Hg0.6875Zn0.3125Se/In0.125Al0.875As0.125Sb0.875 on a (001) GaSb substrate
functional: ML-HSE06 + spin-orbit coupling
remark: this method failed a lab check
VBO (Hg0.6875Zn0.3125Se relative to In0.125Al0.875As0.125Sb0.875): -0.5 eV

MgSe/InAs0.4375P0.5625 on InP(001)
functional: ML-HSE06 + spin-orbit coupling
remark: this method failed a lab check
VBO (MgSe relative to InAs0.4375P0.5625): -1.6 eV

CdSe/Zn0.5625Mg0.4375Se0.8125Te0.1875 on InP(001)
functional: ML-HSE06 + spin-orbit coupling
remark: this method failed a lab check
VBO (CdSe relative to Zn0.5625Mg0.4375Se0.8125Te0.1875): 0.1 eV

In0.1875Al0.625Ga0.1875As/In0.3125Ga0.6875As on a (001) In0.875Al0.125As substrate
functional: ML-HSE06 + spin-orbit coupling
remark: this method failed a lab check
VBO (In0.1875Al0.625Ga0.1875As relative to In0.3125Ga0.6875As): -0.3 eV

In0.0625Ga0.9375As0.5P0.5/AlAs on a (001) GaAs substrate
functional: ML-HSE06 + spin-orbit coupling
remark: this method failed a lab check
VBO (In0.0625Ga0.9375As0.5P0.5 relative to AlAs): 0.4 eV

ZnS0.875Se0.125/GaP0.5Sb0.5 on a (001) In0.25Ga0.75As substrate
functional: ML-HSE06 + spin-orbit coupling
remark: this method failed a lab check
VBO (ZnS0.875Se0.125 relative to GaP0.5Sb0.5): -1.4 eV

InAs/Hg0.125Cd0.75Mg0.125S on a (110) InP substrate
functional: ML-HSE06 + spin-orbit coupling
remark: this method failed a lab check
VBO (InAs relative to Hg0.125Cd0.75Mg0.125S): 1.5 eV

ZnS0.0625Se0.9375/In0.125Al0.875As0.6875Sb0.3125 on In0.375Ga0.625As(001)
functional: ML-HSE06 + spin-orbit coupling
remark: this method failed a lab check
VBO (ZnS0.0625Se0.9375 relative to In0.125Al0.875As0.6875Sb0.3125): -0.9 eV

In0.1875Ga0.8125As/AlAs0.25P0.5Sb0.25 on GaAs(110)
functional: ML-HSE06 + spin-orbit coupling
remark: this method failed a lab check
VBO (In0.1875Ga0.8125As relative to AlAs0.25P0.5Sb0.25): 0.4 eV

Si0.0625Ge0.875Sn0.0625/Si0.96875Sn0.03125 on a (001) Ge substrate
functional: ML-HSE06 + spin-orbit coupling
remark: this method failed a lab check
VBO (Si0.0625Ge0.875Sn0.0625 relative to Si0.96875Sn0.03125): 0.6 eV

Al0.9375Ga0.0625Sb/In0.3125Al0.25Ga0.4375As0.75Sb0.25 on a (001) GaSb substrate
functional: ML-HSE06 + spin-orbit coupling
remark: this method failed a lab check
VBO (Al0.9375Ga0.0625Sb relative to In0.3125Al0.25Ga0.4375As0.75Sb0.25): 0.0 eV

In0.6875Ga0.3125As/Al0.8125Ga0.1875As0.375Sb0.625 on a (001) In0.375Al0.625As substrate
functional: ML-HSE06 + spin-orbit coupling
remark: this method failed a lab check
VBO (In0.6875Ga0.3125As relative to Al0.8125Ga0.1875As0.375Sb0.625): -0.2 eV

InAs0.375P0.625/In0.75Al0.25P on a (001) In0.375Al0.625As substrate
functional: ML-HSE06 + spin-orbit coupling
remark: this method failed a lab check
VBO (InAs0.375P0.625 relative to In0.75Al0.25P): 0.4 eV

Al0.125Ga0.875Sb/Zn0.125Mg0.875Se on a (001) InP substrate
functional: ML-HSE06 + spin-orbit coupling
remark: this method failed a lab check
VBO (Al0.125Ga0.875Sb relative to Zn0.125Mg0.875Se): 2.5 eV

In0.3125Ga0.6875As0.375Sb0.625/In0.3125Al0.6875Sb on a (001) In0.25Al0.75Sb substrate
functional: ML-HSE06 + spin-orbit coupling
remark: this method failed a lab check
VBO (In0.3125Ga0.6875As0.375Sb0.625 relative to In0.3125Al0.6875Sb): 0.3 eV

In0.6875Al0.3125Sb/In0.8125Al0.1875Sb on a (110) InP0.5Sb0.5 substrate
functional: ML-HSE06 + spin-orbit coupling
remark: this method failed a lab check
VBO (In0.6875Al0.3125Sb relative to In0.8125Al0.1875Sb): -0.1 eV